Estimated by a model fitted to DFT

formula & functional & remark & work of separation [J/m²] \\
\hline
Cu(111) on MgCO3(10−14) (calcite structure) & ML-predicted r2SCAN+rVV10 & this method failed a lab check: a work of adhesion's change between two substrates & 0.5 \\
Y$_2$BiO$_2$(101)/ZnAl$_2$S$_4$(110) & ML-predicted r2SCAN+rVV10 & this method failed a lab check: work of separation & 1.3 \\
AgMg(110)/N-terminated Ta$_2$N(0001) & ML-predicted r2SCAN+rVV10 & this method has passed no lab check, and failed one on pairs that react & 1.9 \\
Sr(0001)/CaF$_2$(111) & ML-predicted r2SCAN+rVV10 & this method failed a lab check: work of separation & 0.4 \\
AlAs(100)/tetragonal PbTiO$_3$(100) & ML-predicted r2SCAN+rVV10 & - & 1.8 \\
TaB(010)/AlF$_3$(01$\bar{1}$2) & ML-predicted r2SCAN+rVV10 & this method failed a lab check: work of separation & 1.2 \\
Ta$_5$Si$_3$(211)/Ti(10$\bar{1}$0) & ML-predicted r2SCAN+rVV10 & - & 4.5 \\
ZrSiS(001)/ZnTiO$_3$(10$\bar{1}$4) & ML-predicted r2SCAN+rVV10 & this method failed a lab check: work of separation & 0.3 \\
CaWO$_4$(001)/SrBi$_2$O$_4$(100) & ML-predicted r2SCAN+rVV10 & - & 0.3 \\
NbAu$_2$(10$\bar{1}$0)/Sr(10$\bar{1}$0) & ML-predicted r2SCAN+rVV10 & - & 2.7 \\
Zr(0001)/rutile-type GeO$_2$(110) & ML-predicted r2SCAN+rVV10 & this method failed a lab check: a work of adhesion's change between two substrates & 3.1 \\
Ho(10$\bar{1}$1)/NbB$_2$(0001) & ML-predicted r2SCAN+rVV10 & - & 4.3 \\
Pmn21 WTe2(001) on Pmmn Cu3Sn(100) & ML-predicted r2SCAN+rVV10 & - & 0.6 \\
BaMg$_2$Sb$_2$(10$\bar{1}$1)/WSe$_2$(0001) & ML-predicted r2SCAN+rVV10 & - & 0.3 \\
Pmn21 AgCu2PS4(010) on P4/nmm BiOBr(001) & ML-predicted r2SCAN+rVV10 & - & 0.3 \\
Ga$_4$GeO$_8$(001)/MgH$_2$(100) & ML-predicted r2SCAN+rVV10 & - & 1.5 \\
Pt$_3$Si(10$\bar{1}$)/ZnSiAs$_2$(110) & ML-predicted r2SCAN+rVV10 & this method failed a lab check: work of separation & 1.9 \\
CuRhO$_2$(10$\bar{1}$4)/CaF$_2$(110) & ML-predicted r2SCAN+rVV10 & - & 0.4 \\
Fm-3m LaSe(100) on Fm-3m Au(111) & ML-predicted r2SCAN+rVV10 & - & 2 \\
LaZn(111)/CuAlS$_2$(103) & ML-predicted r2SCAN+rVV10 & this method failed a lab check: work of separation & 1.9 \\
ZrS$_2$(0001)/BaTiSi$_3$O$_9$(0001) & ML-predicted r2SCAN+rVV10 & - & 0.6 \\
PrBr$_3$(10$\bar{1}$0)/MoSe$_2$(0001) & ML-predicted r2SCAN+rVV10 & - & 0.2 \\
TiGa$_3$(001)/FeNi$_3$(100) & ML-predicted r2SCAN+rVV10 & - & 4.7 \\
AgMg(110)/Pb-terminated PbTiO$_3$(100) & ML-predicted r2SCAN+rVV10 & this method failed a lab check: a work of adhesion's change between two substrates & 0.9 \\